ML-r2SCAN+U predicts that triclinic Fr₂TlCoF₆ in #2 has an effective mass of a hole (m*h) of 1.89 m₀.

ML-r2SCAN meta-GGA gives monoclinic magnesium diazide in #5 a K0 of 27.0 GPa.